monoclinic Ta4Ge [P2_1/m, no. 11], (100) surface
functional: an ML model of the study of adsorption in HSE06+D4 (starting from r²SCAN's structures)
H adsorption energy (HSE06+D4): -1.14 eV

tetragonal FrSH [I4/m, no. 87]
functional: ML-r²SCAN+rVV10
predicted Eg: 3.55 eV

cubic W3Nb5 [Im-3m, no. 229], (110) surface
functional: ML-r2SCAN
E_vac − EF: 4.63 eV

tetragonal SnHgNa2Se4 [P-42m, no. 111]
functional: ML-r²SCAN+rVV10
predicted Eg: 1.03 eV

monoclinic TiAuAgTe3 [C2/m, no. 12], (40-1) surface, from the bulk band edges
functional: ML-r²SCAN+rVV10
ionisation energy: 4.99 eV

Nb3Ga on AlP(110)
functional: ML-r²SCAN with HSE06 band edges
remark: this method failed a lab check
electron barrier height: 0.55 eV

rhombohedral NiCu6In2MgSe2 [R-3m, no. 166], (10-11) surface
functional: an ML model of the study of adsorption in HSE06 (starting from r²SCAN+rVV10's structures)
hydrogen adsorption energy calculated with the HSE06 hybrid functional: -0.34 eV

NbS2/1L-PtSe2 junction
functional: ML-r²SCAN+rVV10
unrelaxed work of separation W_sep: 0.32 J/m²

monoclinic MoSc5N6 [C2/m, no. 12], (001) surface
functional: ML-r2SCAN
surface energy: 2.44 J/m²

tetragonal Ga5Zn6SbSe16 [P-4, no. 81]
functional: ML-G0W0 with spin-orbit coupling
predicted Eg: 1.35 eV

monoclinic NpLi3S4 [P2/c, no. 13]
functional: ML-GW (G₀W₀@r²SCAN)
predicted Eg: 1.45 eV

rhombohedral Na3Ce2Si10Pd10 [R3m, no. 160], (11-23) surface
functional: ML-r2SCAN
ΔE_ads(CO) at the r²SCAN level: -1.12 eV